Estimates from a network trained on simulations for possibly hypothetical materials (not simulated directly):

ML-DFT-r2SCAN run on orthorhombic Nb₅Ru₆Pd intermetallic in Immm, orthorhombic finished: estimated VBM–CBM gap = 0.00 eV
ML-DFT-r2SCAN run on monoclinic Na₃Tl(HPO₄)(PO₄)(OH) in C2/m, monoclinic finished: effective hole mass = 5.6 m_0
ML-DFT-r2SCAN run on monoclinic Zn₁₀Si₃Ge₂F₄₀ in C2/m, monoclinic finished: shear modulus = 33.7 GPa
ML-r2SCAN+rVV10 run on t-ZrO₂(101) with a trigonal La₂O₃(0001) overlayer (remark: this method failed a lab check) finished: work of separation per unit area = 2.14 J m-2